Rough figures, taken from calculations and perturbed at random.

We report the approximate r²SCAN Eb (solute–vacancy, positive = attractive) for vacancy-mediated Zn diffusion on the Nb sublattice in Nb as about 0.36 eV.
Here the complex binding energy for EF at the CBM (energy released on pairing) for a pair made of a Hf-on-Al substitution and a vacant O site in θ-Al2O3 (C2/m, No. 12) is given by approximate HSE as about 1.34 eV.
Approximate r²SCAN predicts the segregation energy E_seg from the GaAs interior for an interstitial hydrogen atom at the interface of In0.25Ga0.75As grown on (001)-oriented GaAs (2D concentration of 1.56×10¹⁴ atoms per cm²) to be about -0.1 eV.
Question: For a pair made of a Si-on-B substitution and a H interstitial in c-BAs, what is the complex binding energy for EF at the CBM (energy released on pairing) in approximate HSE? Answer: 1.35 eV.
We report the approximate r²SCAN E_seg,min for chlorine in molybdenum at 500 K as -3.0 eV.
In the approximate HSE description of Sc_Ga or Sc_In at the In0.25Ga0.75As/GaAs(001) interface (2D concentration of 1.56×10¹⁴ atoms per cm²), the segregation energy E_seg from the In0.25Ga0.75As interior is 0.0 eV.
For the valence band offset (barrier for holes) for amorphous Sc0.6Ta0.4O1.9 on 4H-SiC (remark: a learned potential made the glass), the approximate r2SCAN with hybrid band edges value is 2.13 eV.
Method: approximate PBE0; property: complex binding energy for Sc_Hf^1- + Va_O^2+ ⇌ (Sc_Hf–Va_O)^1+ (energy released on pairing); structure: a pair made of a Sc-on-Hf substitution and a vacant O site in baddeleyite-type HfO2; value: about 0.96 eV.
The approximate r²SCAN prediction for the segregation energy E_seg from the Si0.5Ge0.5 interior of In in place of Ge or Si at the interface of Si0.5Ge0.5 on Si(001) (1.69×10¹⁴ per cm²) (remark: the alloy is an ordered stand-in) is about -0.05 eV.
Using approximate HSE, we find that the complex binding energy for Be_Ga^1- + Si_As^1- ⇌ (Be_Ga–Si_As)^2- (energy released on pairing) for a pair made of a Be-on-Ga substitution and a Si-on-As substitution in GaAs is -0.56 eV.
For reference, the approximate HSE complex binding energy for neutral defects (energy released on pairing) for a pair made of a Si-on-Sb substitution and a Zn-on-Ga substitution in GaSb is -0.14 eV.
As for a pair made of a Ca-on-Al substitution and a H interstitial in AlN, the complex binding energy for neutral defects (energy released on pairing) with approximate HSE comes out at 5.1 eV.
The complex binding energy for neutral defects (energy released on pairing) obtained with approximate HSE for a pair made of a Be-on-Si substitution and a vanadium-on-Si substitution in 4H-SiC is about 1.27 eV.
What does approximate r2SCAN (VASP, unrelaxed, k points: 2) give for the segregation energy E_seg from the bulk of Ga for Si in the film (site 5, with 6 Ti and 3 Si as neighbours) at a contact of amorphous Ti0.50Si0.50 on Si, sample 2? -0.42 eV.
As for orthorhombic Cd2GeAs4(001) on a cubic BaS(100) substrate, the conduction band offset Ec(Cd2GeAs4) − Ec(BaS) with approximate r2SCAN+rVV10 with HSE06 band edges comes out at -0.99 eV.
Modelling the Al0.3125Ga0.6875As0.875P0.125/AlGaAs (62.5% Al) heterojunction, strained to GaAs (110) with approximate HSE06 + SOC, one finds that the valence band offset Ev(Al0.3125Ga0.6875As0.875P0.125) − Ev(Al0.625Ga0.375As) is 0.10 eV.
What does approximate HSE give for the barrier to long-range migration in three dimensions of Mn diffusing interstitially in zinc blende BN (charge state +2, unpaired electrons: 1) (remark: If the spin changes on the way, to 3 unpaired electrons, the barrier in r2SCAN could be as low as 2.72 eV; If the spin changes on the way, to 3 unpaired electrons, the barrier in HSE06 could be as low as 2.59 eV)? 3.1 eV.
